Q: What does ML-DFT-r2SCAN give for orthorhombic TiAl26Ge4Ir6 in Amm2?
A: The E_form is -0.50 eV atom⁻¹.

Q: What does ML-r²SCAN+rVV10 give for cubic RbMgInCl6 in P23?
A: The E_form is -1.89 eV atom⁻¹.

Q: What does ML-DFT-r2SCAN give for tetragonal Ti2Mn2Ir2GaCu in P-4m2?
A: The E_form is -0.56 eV atom⁻¹.

Q: What does ML-r²SCAN+rVV10 give for trigonal Sc3GeTe2 in P-3m1?
A: The E_form is -1.24 eV atom⁻¹.